Rough figures, taken from calculations and perturbed at random

{"compound": "α-quartz GeO2", "system": "Al on the Ge sublattice as a nearest neighbour of the V_O defect", "method": "approximate HSE06", "transition level below conduction band (+1/0) [eV]": 2.1}
{"compound": "polar orthorhombic HfO2", "system": "C on O's site next to Ta on Hf's site", "method": "approximate HSE06", "charge-neutral pair binding energy [eV]": 2.55}
{"compound": "4H-SiC", "system": "As on Si's site next to P on Si's site", "method": "approximate HSE06", "binding energy (positive if they attract) (between neutral defects) [eV]": 0.27}
{"compound": "wurtzite GaN", "space_group": "P63mc", "system": "Mn on Ga's site next to a vacancy of Ga", "method": "approximate HSE06", "binding energy (positive if they attract) (Mn_Ga(0) + v_Ga(0) → Mn_Ga–v_Ga(0)) [eV]": 1.17}
{"compound": "In2O3", "space_group": "Ia-3", "system": "Ag migration by the interstitial mechanism, bixbyite, charge +1", "method": "approximate HSE06", "migration energy (in all three dimensions) [eV]": 1.7}
{"compound": "α-Al2O3", "space_group": "R-3c", "system": "Cl on O's site next to a vacancy of O", "method": "approximate HSE06", "remark": "the host may rearrange around Cl_O–v_O(-2); a lower state of Cl_O–v_O(-2) may be missing; the host may rearrange around Cl_O(-1)", "complex binding energy for total charge -2 [eV]": 2.13}
{"compound": "BeO", "system": "interstitial H atom in the -1 charge state, wurtzite", "method": "approximate r2SCAN", "migration energy (within the (0 0 1) plane) [eV]": 0.97}
{"compound": "InP", "system": "Mo(i) in charge state +1, zinc-blende, unpaired electrons: 5", "method": "approximate r2SCAN", "remark": "The test that the top is a first-order saddle didn't settle", "migration barrier (in all three dimensions) [eV]": 1.1}
{"compound": "TiO2", "space_group": "P42/mnm", "system": "W substituting Ti and migrating via a Ti vacancy in the -2 charge state, rutile", "method": "approximate r2SCAN", "long-range migration barrier (along [0 0 1]) [eV]": 2.59}
{"compound": "silicon", "system": "extra C atom between lattice sites as a nearest neighbour of substitutional Sb on the Si site", "method": "approximate HSE06", "binding energy of the 0 complex [eV]": 0.18}
{"compound": "fluorite CaF2", "system": "lanthanum substituting for calcium paired with oxygen at a fluorine site", "method": "approximate HSE06", "remark": "the host may rearrange around La_Ca–O_F(-2); the host may rearrange around La_Ca(-1)", "binding energy of the complex formed via La_Ca(-1) + O_F(-1) → La_Ca–O_F(-2) [eV]": -0.26}
{"compound": "alpha-quartz SiO2", "space_group": "P3221", "system": "Ge on Si's site next to a vacancy of O", "method": "approximate HSE06", "remark": "the host may rearrange around Ge_Si–v_O(-2)", "binding energy at E_F = the conduction band's bottom [eV]": 2.16}